Predictions of a model fitted to DFT for possibly hypothetical materials (not calculations)

compound, symmetry, functional, ΔE(VB1–VB2) [eV]
orthorhombic Sn2ZnCl6, Amm2, ML-DFT-r2SCAN, 0.21
LaLu6In5O18, Cm, ML-DFT-r2SCAN, 0.01
BaYBO4, P-1, ML-DFT-r2SCAN, 0.06
Li2Be2Ge3O9, Pnma, ML-DFT-r2SCAN, 0.00
triclinic Tl2O2F6, P1, ML-DFT-r2SCAN, 0.55
monoclinic Al3LaRa3GeTe10, P2_1, ML-r2SCAN+rVV10, 0.02
orthorhombic diniobium pentoxide (Nb2O5), Pmma, ML-DFT-r2SCAN, 0.01
tetragonal Al2Ba4NaB8O18Cl3, P4_2nm, ML-DFT-r2SCAN, 0.00